A fitted model's guesses for known or invented materials.

Task: estimate the ML-r²SCAN result for LaGaC$_{3}$ (P6/mmm).
Answer: interband ε2 (2 eV) 3.91

Task: estimate the ML-r²SCAN result for Ca3Zn2Ga2Cu2Pd2 (Pmma).
Answer: interband ε2 (2 eV) 13.2

Q: What does ML-r²SCAN give for YZr3 (Cmcm)?
A: The interband ε2 (2 eV) is 27.3.

Q: What does ML-r²SCAN give for Sc2Hg4Ga3 (C2/m)?
A: The interband ε2 (2 eV) is 24.7.

Q: What does ML-r²SCAN give for Dy$_{2}$AlGe$_{2}$ (P4/mbm)?
A: The interband ε2 (2 eV) is 24.0.

Q: What does ML-r²SCAN give for Al9V4Ga3Fe15 (Cmm2)?
A: The interband ε2 (2 eV) is 27.4.

Task: estimate the ML-r²SCAN result for La$_{8}$Ta$_{12}$Al$_{11}$Co$_{4}$Sn$_{3}$ (P-4m2).
Answer: interband ε2 (2 eV) 22.2

Q: What does ML-r2SCAN+rVV10 give for Ba$_{3}$Y$_{2}$Ga$_{3}$Bi$_{7}$P (Pmmn)?
A: The interband ε2 (2 eV) is 18.4.

Q: What does ML-r2SCAN+rVV10 give for La$_{6}$As$_{3}$P$_{2}$Te (C2/m)?
A: The interband ε2 (2 eV) is 6.66.

Q: What does ML-r²SCAN give for AgNiIr (P4/nmm)?
A: The interband ε2 (2 eV) is 24.3.

Q: What does ML-r²SCAN give for Lu9Hf3ZnC4 (R3m)?
A: The interband ε2 (2 eV) is 13.4.

Task: estimate the ML-r²SCAN result for YSb$_{4}$S$_{5}$ (Immm).
Answer: interband ε2 (2 eV) 10.2

Task: estimate the ML-r²SCAN result for Y$_{2}$MnGe$_{3}$Ir$_{3}$Pd (R-3m).
Answer: interband ε2 (2 eV) 15.9

Task: estimate the ML-r²SCAN result for Gd$_{3}$FeSi$_{2}$ (P-62m).
Answer: interband ε2 (2 eV) 17.0

Q: What does ML-r²SCAN give for Sc6SiNi2Ge (Pmc21)?
A: The interband ε2 (2 eV) is 16.4.

Q: What does ML-r²SCAN give for ScHf2Ru3 (P4/mmm)?
A: The interband ε2 (2 eV) is 20.5.

Task: estimate the ML-r²SCAN result for Li$_{2}$CuZn (F-43m).
Answer: interband ε2 (2 eV) 2.02

Task: estimate the ML-r²SCAN result for Sr$_{3}$Mg$_{2}$Ga$_{7}$Pd$_{3}$Rh$_{6}$ (Immm).
Answer: interband ε2 (2 eV) 16.4

Task: estimate the ML-r²SCAN result for Ca$_{8}$MgZn$_{10}$Ga$_{2}$Au$_{2}$ (I4/mmm).
Answer: interband ε2 (2 eV) 16.2

Task: estimate the ML-r²SCAN result for BaZn$_{3}$ (Pmmn).
Answer: interband ε2 (2 eV) 11.3

Task: estimate the ML-r²SCAN result for SGaPb$_{2}$ (R-3m).
Answer: interband ε2 (2 eV) 24.8

Task: estimate the ML-r²SCAN result for V5Ga4Sn2Mo5 (P4mm).
Answer: interband ε2 (2 eV) 30.1

Task: estimate the ML-r²SCAN result for Ge$_{2}$Pd$_{4}$In$_{3}$ (P-3m1).
Answer: interband ε2 (2 eV) 16.5

Task: estimate the ML-r²SCAN result for Y$_{2}$Zr$_{3}$InSi$_{4}$Ni$_{5}$ (R3m).
Answer: interband ε2 (2 eV) 19.3